Surrogate-model predictions

* monoclinic ScNbO₄ (010) covered by SiO₂ (001) (I4̄2d): surrogate r²SCAN+rVV10 work of interfacial separation 2.38 J/m2
* tetragonal Hf₂Si (211) covered by cubic HfRu (110): surrogate r²SCAN+rVV10 work of interfacial separation 4.13 J/m2